Machine-learning estimates, not calculations

## cubic indium oxide, O$_{In}$-Si$_{In}$ pair
estimated HSE06 results
remark: shallow levels aren't counted
transition level below conduction band (+3/+2): 1.91 eV

## quartz (silica) (space group P3$_2$21), Mg$_{Si}$-Cr$_{i}$ pair
surrogate HSE06 results
binding energy (positive if they attract) (Mg_Si(-1) + Cr_i(+1) → Mg_Si–Cr_i(0)): 3.79 eV

## wurtzite ZnO (space group P63mc), Fe on Zn's site next to N on O's site
ML-estimated HSE06 results
binding energy (positive if they attract) (between neutral defects): 1.52 eV

## cubic boron arsenide, Ga$_{As}$-H$_{i}$ pair
ML-estimated HSE06 results
binding energy (positive if they attract) (Ga_As(-1) + H_i(+1) → Ga_As–H_i(0)): 1.52 eV